compound; symmetry; method; result
Ga₃Ni₂La; Cmcm; ML-r²SCAN; bulk over shear modulus 2.0
TiZn₂Te₄; P3̄m1; ML-r2SCAN+rVV10; interband ε2 (1.25 eV) 11